Output of a DFT surrogate for possibly hypothetical materials.

Compound	Theory	Unrelaxed work of separation W_sep [J/m^2]
monolayer h-BN on Sn(101)	ML-r2SCAN+rVV10	0.27
1L PbI2/Au (110) interface	ML-r2SCAN+rVV10	0.48